Estimated by a model fitted to DFT

1. Pt₂Te₃(0001) (R3̄m) covered by FePt(100) (P4/mmm): surrogate r2SCAN+rVV10 work of separation 1.61 J m⁻²
2. Pm-3m HoRh(100) on Fd-3m YIr2(100): surrogate r2SCAN+rVV10 work of separation 4.32 J m⁻²